{"compound": "PrH2 (110)/PbS (100) interface", "method": "ML-r2SCAN+rVV10 with HSE06 band edges", "remark": "this method failed a lab check; 4f levels left out", "Schottky barrier Φn [eV]": -0.5}
{"compound": "NbSb2 (20-1)/cubic GaN (110) interface", "method": "ML-r2SCAN+rVV10 with HSE06 band edges", "remark": "this method failed a lab check", "Schottky barrier Φn [eV]": 0.9}